1. Cs5Mg3SnP5 in I-42m, Cs migration by the interstitial mechanism, charge: 3, path: the easiest: ML-r2SCAN+rVV10 on a learned potential's paths migration barrier 0.19 eV
2. hexagonal calcium magnesium oxide in P6_3mc, hexagonal: ML-hybrid DFT (HSE06) electronic dielectric constant 2.96
3. CoMnSc metallic glass (atomic ratio Co:Mn:Sc = 76:15:9): ML-DFT (r2SCAN) (remark: a learned potential made the glass) formation energy 0.02 eV/atom
4. tetragonal Zr2TiNb3Pd6 in P4/mmm, tetragonal: ML-DFT (r2SCAN) heat of formation -0.47 eV/atom
5. orthorhombic BiSb3O4Br4 in Amm2, orthorhombic, V_O migration, ion charge: -2, path: the easiest: ML-r2SCAN+U+rVV10 on a learned potential's paths migration barrier 0.54 eV
6. monoclinic Y2GeTe4 in C2/m, monoclinic: ML-r2SCAN+rVV10 isotopically pure average lattice thermal conductivity at 300 K (r2SCAN, BTE) 0.87 W/m-K
7. monoclinic Mo2Pd6PtSe14 in C2/m, monoclinic: ML-DFT (r2SCAN) plasma energy 1.38 eV
8. hexagonal TiNb2GaC2 in P6_3/mmc, hexagonal: ML-DFT (r2SCAN) bulk resistivity at room temperature 23.6 μΩ·cm